# Properties predicted by machine learning for known or invented materials (not calculations)

Within ML-r2SCAN with HSE06 band edges, the ZrOs/ZnSe(001) contact (remark: this method failed a lab check) is found to have an n-type Schottky barrier height of 0.90 eV.
Within ML-r2SCAN with HSE06 band edges, the YTe/Si(100) contact, with interfacial Zr (remark: this method failed a lab check) is found to have an n-type Schottky barrier height of 0.28 eV.
LaS on Si(001), with segregated In was studied in ML-r2SCAN with HSE06 band edges (remark: this method failed a lab check), where its n-type Schottky barrier height equals 0.51 eV.
Within ML-r2SCAN with HSE06 band edges, Y2Au on AlN(0001) (remark: this method failed a lab check) is found to have an n-type Schottky barrier height of 2.54 eV.
Within ML-r2SCAN with HSE06 band edges, TiSb2 on 4H-SiC(000-1) (remark: this method failed a lab check) is found to have an n-type Schottky barrier height of 1.41 eV.
ScIr on AlGaN2(000-1) was studied in ML-r2SCAN with HSE06 band edges (remark: this method failed a lab check), where its n-type Schottky barrier height equals 1.82 eV.
the RhSi/InAlAs$_{2}$(001) contact was studied in ML-r2SCAN with HSE06 band edges (remark: this method failed a lab check), where its n-type Schottky barrier height equals 0.61 eV.
Within ML-r2SCAN with HSE06 band edges, the Ag$_{3}$Sn/InAlAs$_{2}$(110) contact (remark: this method failed a lab check) is found to have an n-type Schottky barrier height of 0.70 eV.
Within ML-r2SCAN with HSE06 band edges, the Pd/Si(110) contact, with interfacial Hf (remark: this method failed a lab check) is found to have an n-type Schottky barrier height of 0.53 eV.
Ni3Si on 3C-SiC(001) was studied in ML-r2SCAN with HSE06 band edges (remark: this method failed a lab check), where its n-type Schottky barrier height equals 0.64 eV.
the TaPd$_{3}$/GaN(000$\bar{1}$) contact was studied in ML-r2SCAN with HSE06 band edges (remark: this method failed a lab check), where its n-type Schottky barrier height equals 1.20 eV.
the TiSb$_{2}$/AlGaSb$_{2}$(110) contact was studied in ML-r2SCAN with HSE06 band edges (remark: this method failed a lab check), where its n-type Schottky barrier height equals 0.45 eV.
Within ML-r2SCAN with HSE06 band edges, the Tb/AlGaN$_{2}$(10$\bar{1}$0) contact (remark: this method failed a lab check; 4f levels left out) is found to have an n-type Schottky barrier height of 1.58 eV.
the WIr/Si(100) contact, with interfacial La was studied in ML-r2SCAN with HSE06 band edges (remark: this method failed a lab check), where its n-type Schottky barrier height equals 0.46 eV.
Within ML-r2SCAN with HSE06 band edges, the CrB/Si(111) contact (remark: this method failed a lab check) is found to have an n-type Schottky barrier height of 0.56 eV.
Within ML-r2SCAN with HSE06 band edges, WGe2 on AlGaN2(0001) (remark: this method failed a lab check) is found to have an n-type Schottky barrier height of 1.98 eV.
the ScB$_{2}$/AlN(000$\bar{1}$) contact was studied in ML-r2SCAN with HSE06 band edges (remark: this method failed a lab check), where its n-type Schottky barrier height equals 0.42 eV.
Within ML-r2SCAN with HSE06 band edges, Mn5Si3 on Si(110) (remark: this method failed a lab check) is found to have an n-type Schottky barrier height of 0.45 eV.
Fe3Si on diamond(111) was studied in ML-r2SCAN with HSE06 band edges (remark: this method failed a lab check), where its n-type Schottky barrier height equals 4.22 eV.
Within ML-r2SCAN with HSE06 band edges, the TaS$_{2}$/Si(100) contact (remark: this method failed a lab check) is found to have an n-type Schottky barrier height of 0.30 eV.
ZrGa on BP(001) was studied in ML-r2SCAN with HSE06 band edges (remark: this method failed a lab check), where its n-type Schottky barrier height equals 0.97 eV.
Within ML-r2SCAN with HSE06 band edges, Pd2B on BAs(001) (remark: this method failed a lab check) is found to have an n-type Schottky barrier height of 1.38 eV.
Within ML-r2SCAN with HSE06 band edges, the V$_{3}$Si/InAs(110) contact (remark: this method failed a lab check) is found to have an n-type Schottky barrier height of -0.45 eV.
Within ML-r2SCAN with HSE06 band edges, the VPt/4H-SiC(0001) contact (remark: this method failed a lab check) is found to have an n-type Schottky barrier height of 1.72 eV.